GaAlO3 in C2/m, N on O's site
functional: ML-r2SCAN with HSE06 band edges
remark: further charges may be stable
trap level E_t − E_v (0/-1): 3.08 eV

MgCuGa₂ (001) surface in Pnma, No. 62
functional: ML-DFT-r2SCAN
work function Φ: 4.06 eV